Estimates for ideal, clean interfaces

Crystal; Theory; Work of interfacial separation [J/m²]
TiGe₂(010) (Fddd)/NiTe₂(0001) (P-3m1) stack; ML-estimated r2SCAN+rVV10; 0.95